Within an ML model of a dielectric-dependent hybrid+SOC, LaGaO3/LaIn0.5Lu0.5O3 on PbSnO3(001) (remark: this method failed a lab check) is found to have a valence band offset E_v(first layer) − E_v(second layer) of -0.2 eV.
Within ML-HSE06+SOC, Si0.03125Ge0.96875/Sn on In0.75Al0.25As(001) (remark: this method failed a lab check) is found to have a conduction band offset E_c(second layer) − E_c(first layer) of 0.5 eV.
monolayer TiS3 on ZrSiSe was studied in ML-r²SCAN+rVV10, where its unrelaxed W_sep equals 0.3 J/m2.
Within ML-r²SCAN+rVV10, ordered Mg0.5Zn0.5Se (space group R3m, No. 160) is found to have a CBM effective mass of 0.17 m0.
Co2GaAs (space group Pmm2, No. 25) was studied in ML-r2SCAN meta-GGA, where its B_0 equals 146 GPa.
Within ML-r²SCAN with HSE06 band edges, IrGa on F-terminated diamond(001) (remark: this method failed a lab check) is found to have a φ_Bn of 1.6 eV.
Bi2Te2S(0001) with a TaSi2(10-10) overlayer was studied in ML-r²SCAN+rVV10 (remark: this method failed a lab check), where its work per unit area to separate the interface into two free surfaces equals 1.1 J/m2.
Within ML-r²SCAN+U+rVV10, MnGa3O6 (space group P1) is found to have a predicted E_gap of 1.3 eV.